Rough figures, taken from calculations and perturbed at random.

[approximate PBE0] The transition level above valence band (-2/-3) for the Ca<sub>Al</sub>–Li<sub>Al</sub> pair in wurtzite aluminum nitride (P6<sub>3</sub>mc, no. 186) is 3.3 eV.
Method: approximate DFT (r2SCAN); property: transition level above valence band (-2/-3); structure: P on Ge's site next to a vacancy of Ge in diamond-cubic Ge (Fd-3m); value: 0.13 eV.
For the N<sub>O</sub>–N<sub>O</sub> pair in ferroelectric orthorhombic hafnium dioxide, the transition level above valence band (+2/+1) at the approximate PBE0 level of theory is about 2.98 eV.
Result for the C<sub>Ga</sub>–Li<sub>Ga</sub> pair in wurtzite gallium(III) nitride (P6<sub>3</sub>mc, no. 186), approximate hybrid DFT (HSE06) level, transition level above valence band (+1/0): 0.31 eV.
Within approximate PBE0, the transition level above valence band (+3/+1) for Hf on In's site next to a vacancy of O in InGaZnO4 (P2/m, an ordered alloy) comes to 2.60 eV.
The approximate DFT (r2SCAN) transition level above valence band (+1/0) for the O<sub>As</sub>–V<sub>Al</sub> pair in zinc blende aluminum arsenide (F-43m, no. 216) is about 0.00 eV.
For C on Si's site next to F on O's site in α-quartz SiO2 (P3221), the transition level above valence band (0/-1) at the approximate PBE0 level of theory is about 6.5 eV.
The approximate hybrid DFT (HSE06) prediction for the transition level above valence band (0/-1) of a vacancy of Zn next to a vacancy of Zn in InGaZnO4 (P2/m, an ordered alloy) (remark: v_Zn–v_Zn(0) can rearrange into a lower defect; v_Zn–v_Zn can rearrange into a lower defect) is 1.95 eV.
Based on approximate PBE0, the transition level above valence band (-3/-5) for B on Be's site next to a vacancy of O in wurtzite BeO (P63mc) (remark: B_Be–v_O(-3) can rearrange into a lower defect; B_Be–v_O(-5) can rearrange into a lower defect; B_Be–v_O(-5) is lower with its parts further apart; some electrons of B_Be–v_O(-5) may be the host's own; B_Be–v_O(-5) may not be converged; B_Be–v_O can rearrange into a lower defect) is estimated at about 9.78 eV.
Q: What is the approximate PBE0 transition level above valence band (-1/-2) for the Si<sub>B</sub>–V<sub>B</sub> pair in c-boron nitride? A: 3.86 eV.
We report the approximate hybrid DFT (HSE06) transition level above valence band (+2/0) for the In<sub>Ga</sub>–V<sub>O</sub> pair in β-gallia (C2/m, no. 12) as 2.3 eV.
Here the transition level above valence band (+5/+4) for the C<sub>O</sub>–V<sub>O</sub> pair in α-aluminium oxide (remark: C_O–v_O(+5) can rearrange into a lower defect; C_O–v_O(+5) may not be converged; C_O–v_O(+4) may not be converged) is given by approximate hybrid DFT (HSE06) as 1.32 eV.
